A fitted model's guesses for possibly hypothetical materials (not simulated directly)

## Sc4 Se2 Si4 Te7 in P1, #1
ML-r2SCAN meta-GGA results
bulk modulus: 28.7 GPa